Approximate values from a learned model for materials that may not exist:

With ML-r2SCAN+rVV10, we obtain for Mg4TeSe2S in I-42m, No. 121 a hole density of states mass of 2.75 m_e.
With ML-r2SCAN+rVV10, we obtain for Be2PoTe in Pmc21, No. 26 a hole density of states mass of 0.67 m_e.
With ML-r2SCAN+U+rVV10, we obtain for K2MgSnBr6 in R-3 a hole density of states mass of 4.1 m_e.
With ML-r2SCAN+rVV10, we obtain for Sn14H14B2CuCs2O8S4 in P-1 a hole density of states mass of 4.8 m_e.
Calculations on Li2SrCoV2O8 in P-1, No. 2 with ML-r2SCAN+U yield a hole density of states mass of 6.2 m_e.
With ML-r2SCAN+rVV10, we obtain for Cs3Rb5InPb6O in P31 a hole density of states mass of 3.77 m_e.
Calculations on Ag3WO3F3 in R3, No. 146 with ML-r2SCAN meta-GGA yield a hole density of states mass of 12.3 m_e.
Calculations on TlRh3I4 in Cmmm with ML-r2SCAN+rVV10 yield a hole density of states mass of 1.59 m_e.